Values estimated by a neural network for materials that may not exist (not first-principles results):

ML-r2SCAN+rVV10 with HSE06 band edges gives cubic CaF2 (110) on an orthorhombic KNbO3 (010) substrate an Ev(CaF2) - Ev(KNbO3) of -2.36 eV.
ML-r2SCAN+rVV10 with HSE06 band edges gives orthorhombic Rb2S5 (001) on a tetragonal FeF2 (110) substrate an Ev(Rb2S5) - Ev(FeF2) of -0.16 eV.
ML-r2SCAN+rVV10 with HSE06 band edges gives hexagonal CdSe (0001)A on a hexagonal CaIn2P2 (0001) substrate an Ev(CdSe) - Ev(CaIn2P2) of -1.21 eV.
ML-r2SCAN+rVV10 with HSE06 band edges predicts that hexagonal CrSi2 (10-10) on a trigonal BaMg2Bi2 (10-11) substrate has an Ev(CrSi2) - Ev(BaMg2Bi2) of -0.16 eV.
ML-r2SCAN+rVV10 with HSE06 band edges gives C2/c Ba2ZnO3(001) on P63mc ZnO(10-10) an Ev(Ba2ZnO3) - Ev(ZnO) of 0.21 eV.
ML-r2SCAN+rVV10 with HSE06 band edges predicts that orthorhombic DyCl3 (010) on a hexagonal BN (0001) substrate (remark: 4f levels left out) has an Ev(DyCl3) - Ev(BN) of -1.73 eV.
ML-r2SCAN+rVV10 with HSE06 band edges predicts that Pmn21 Cu2MgSiSe4(110) on I-42d AgInTe2(001) has an Ev(Cu2MgSiSe4) - Ev(AgInTe2) of -0.28 eV.
ML-r2SCAN+rVV10 with HSE06 band edges gives P63/mmc YSF(10-10) on F-43m CuBr(110) an Ev(YSF) - Ev(CuBr) of -1.36 eV.